Neural-network predictions for materials that may not exist:

a film of NdHg(100) [Pm3̄m] on RbLaS₂(0001) [R3̄m] was studied in ML-r²SCAN+rVV10 (remark: this method failed a lab check), where its work of separation (WoS) equals 0.22 J/m².